trigonal Ge$_{3}$B$_{2}$ [#164] by ML-r²SCAN, quasi-harmonic to first order → mean linear thermal expansion at 300 K by r2SCAN 5.3 10⁻⁶/K
rhombohedral AgInO$_{2}$ [#166] by ML-DFT-r2SCAN → mean linear thermal expansion at 300 K 5.9 ppm/K
tetragonal La$_{2}$MgN$_{2}$I$_{2}$ [#139] by ML-r²SCAN, quasi-harmonic to first order → mean linear thermal expansion at 300 K by r2SCAN 15.3 10⁻⁶/K
tetragonal ScCuBBi [#129] by ML-r²SCAN, quasi-harmonic to first order → mean linear thermal expansion at 300 K by r2SCAN 16.3 10⁻⁶/K